Values estimated by a neural network for real and hypothetical materials (not simulated directly).

With ML-DFT (r2SCAN), we obtain for CaMg2Bi2 (space group P3m1) (temperature: 300) an isotope-pure κ_ph at room temperature, averaged over directions (BTE, r2SCAN) of 3.7 W/mK.
Calculations on triclinic CuCd3InS5 (space group P1, no. 1) (at a temperature of 300 K) with ML-DFT (r2SCAN) yield an isotopically pure lattice thermal conductivity of 5.6 W/mK.
Calculations on Be2GeRuN4 (space group P-4m2) (temperature: 300) with ML-DFT (r2SCAN) yield an isotope-pure κ_ph at room temperature, averaged over directions (BTE, r2SCAN) of 81 W/mK.
Calculations on tetragonal NbAl3Tl4CuTe12Au3 (space group P-421m, no. 113) with ML-r²SCAN+rVV10 yield an isotope-pure κ_ph at room temperature, averaged over directions (BTE, r2SCAN) of 0.262 W/mK.
Calculations on trigonal calcium thioaluminate (CaAl2S4) (space group P-3c1, no. 165) (at a temperature of 300 K) with ML-r²SCAN+rVV10 yield an isotopically pure lattice thermal conductivity of 10.8 W/mK.
With ML-r²SCAN+rVV10, we obtain for cubic CaCr2Se4 (space group Fd-3m, no. 227) (temperature: 300) an isotope-pure κ_ph at room temperature, averaged over directions (BTE, r2SCAN) of 4.9 W/mK.
Calculations on orthorhombic CdInAsS (space group Pmn21, no. 31) (at a temperature of 300 K) with ML-DFT (r2SCAN) yield an isotopically pure lattice thermal conductivity of 11.0 W/mK.
With ML-r²SCAN+rVV10, we obtain for monoclinic rubidium aluminate (RbAlO2) (space group C2/c, no. 15) an isotope-pure κ_ph at room temperature, averaged over directions (BTE, r2SCAN) of 3.4 W/mK.
With ML-DFT (r2SCAN), we obtain for trigonal Mg6Al6As2Se15S3 (space group P-3m1, no. 164) (at a temperature of 300 K) an isotopically pure lattice thermal conductivity of 3.6 W/mK.
With ML-r²SCAN+U, we obtain for monoclinic AlWO4 (space group P2/c, no. 13) (at a temperature of 300 K) an isotopically pure lattice thermal conductivity of 15.7 W/mK.
Calculations on monoclinic RbAuH4 (space group C2/c, no. 15) (at a temperature of 300 K) with ML-DFT (r2SCAN) yield an isotopically pure lattice thermal conductivity of 1.26 W/mK.
With ML-DFT (r2SCAN), we obtain for trigonal Lu4MnPtS9 (space group P-3c1, no. 165) (at a temperature of 300 K) an isotopically pure lattice thermal conductivity of 2.04 W/mK.
Calculations on monoclinic Ag2CdGeO4 (space group Pc, no. 7) with ML-r²SCAN+rVV10 yield an isotope-pure κ_ph at room temperature, averaged over directions (BTE, r2SCAN) of 0.53 W/mK.
Calculations on rhombohedral HgAl2Te4 (space group R-3m, no. 166) (at a temperature of 300 K) with ML-r²SCAN+rVV10 yield an isotopically pure lattice thermal conductivity of 2.52 W/mK.
With ML-r²SCAN+rVV10, we obtain for rhombohedral cadmium(II) chloride (CdCl2) (space group R-3m, no. 166) (at a temperature of 300 K) an isotopically pure lattice thermal conductivity of 2.87 W/mK.
With ML-DFT (r2SCAN), we obtain for trigonal BYO2(CN2) (space group P3m1, no. 156) (at a temperature of 300 K) an isotopically pure lattice thermal conductivity of 7.9 W/mK.